| compound | functional | remark | work of separation [J m-2] |
|---|---|---|---|
| bilayer Nb2PdTe6 | ML-r²SCAN+rVV10 | this method failed a lab check | 0.360 |
| PbAs2Te4 homobilayer | ML-r²SCAN+rVV10 | this method failed a lab check | 0.342 |
| bilayer GeAs2Se4 | ML-r²SCAN+rVV10 | this method failed a lab check | 0.335 |
| bilayer MgTl2Se4 | ML-r²SCAN+rVV10 | this method failed a lab check | 0.275 |
| CaPSe3 homobilayer | ML-r²SCAN+rVV10 | this method failed a lab check | 0.215 |
| NbF4 homobilayer | ML-r²SCAN+rVV10 | this method failed a lab check | 0.428 |
| bilayer ZrTiTe4 | ML-r²SCAN+rVV10 | this method failed a lab check | 0.343 |
| Sn3TeBr7 homobilayer | ML-r²SCAN+rVV10 | this method failed a lab check | 0.218 |
| Mg3AsSe4I homobilayer | ML-r²SCAN+rVV10 | this method failed a lab check | 0.252 |
| Sr2Al2Te5 homobilayer | ML-r²SCAN+rVV10 | this method failed a lab check | 0.249 |
| bilayer V4Co2PdTe12 | ML-r²SCAN+rVV10 | this method failed a lab check | 0.393 |
| Ta2CSe2 homobilayer | ML-r²SCAN+rVV10 | this method failed a lab check | 0.382 |
| ScO(OH) homobilayer | ML-r²SCAN+rVV10 | this method failed a lab check | 0.713 |
| GaAsS3 homobilayer | ML-r²SCAN+rVV10 | this method failed a lab check | 0.269 |
| FeI2 homobilayer | ML-r²SCAN+rVV10 | this method failed a lab check | 0.216 |
| LuFeTe3 homobilayer | ML-r²SCAN+rVV10 | this method failed a lab check | 0.310 |